These calculated values have been blurred a little, so none is exact

The Y_{Zr}–Sc_{Hf} complex in ZrHfO4 (space group Pc, no. 7) (alloy in an ordered configuration) was studied in approximate hybrid DFT (HSE06), where its transition level (0/−2) above Ev equals 1.19 eV.

The W_{Hf}–La_{Hf} complex in m-HfO2 was studied in approximate hybrid DFT (HSE06) (remark: some electrons of La_Hf–W_Hf(-4) may be the host's own), where its transition level (−2/−4) above Ev equals 4.98 eV.

Within approximate hybrid DFT (HSE06), the Na_{i}–Ge_{Si} complex in diamond cubic Si (space group Fd-3m, no. 227) is found to have a pairing energy for Fermi level at the valence band maximum (isolated defects minus complex) of -0.18 eV.

Interstitial Ca diffusion in zinc-blende BAs (space group F-43m, no. 216) (charge state +2) was studied in approximate DFT (r2SCAN), where its Em (3D) equals 2.39 eV.

N on O's site in bixbyite In2O3 (space group Ia-3) was studied in approximate hybrid DFT (HSE06), where its transition level (+4/+3) above Ev equals 1.18 eV.

Within approximate hybrid DFT (HSE06), the Zn_{Ga}–Si_{Ga} complex in CuAu-I ordered GaInAs2 (alloy in an ordered configuration) is found to have a pairing energy for Fermi level at the valence band maximum (isolated defects minus complex) of 0.34 eV.

Within approximate hybrid DFT (HSE06), the V_{Zn}–N_{O} complex in ZnGaInO4 (space group P2/m, no. 10) (alloy in an ordered configuration) (remark: the host may rearrange around N_O–v_Zn(+1); N_O–v_Zn can rearrange into a lower defect; the host may rearrange around v_Zn(+1); a lower state of v_Zn(+1) may be missing) is found to have a pairing energy for (N_{O}-V_{Zn})⁺¹ formed from N_{O}⁰ + V_{Zn}⁺¹ (isolated defects minus complex) of 3.34 eV.

The As_{Si}–As_{Si} complex in 4H-SiC was studied in approximate hybrid DFT (HSE06) (remark: a level of As_Si–As_Si(0) may be missing), where its pairing energy for Fermi level at the conduction band minimum (isolated defects minus complex) equals -0.02 eV.

The N_{i}–Ga_{Al} complex in 2H-AlN was studied in approximate hybrid DFT (HSE06), where its transition level (−1/−3) above Ev equals 5.04 eV.

The Cl_{S}–Cl_{S} complex in cubic ZnS was studied in approximate hybrid DFT (HSE06) (remark: the host may rearrange around Cl_S–Cl_S(0)), where its pairing energy for Fermi level at the conduction band minimum (isolated defects minus complex) equals 0.88 eV.

The V_{N}–Li_{Ga} complex in wurtzite GaN (space group P63mc, no. 186) was studied in approximate hybrid DFT (HSE06), where its pairing energy for (Li_{Ga}-V_{N})⁻¹ formed from Li_{Ga}⁻² + V_{N}⁺¹ (isolated defects minus complex) equals 1.94 eV.

Interstitial Sn diffusion in monoclinic ZrO2 (space group P21/c, no. 14) (charge state 0) was studied in approximate DFT (r2SCAN), where its [1 0 1] migration barrier equals 2.18 eV.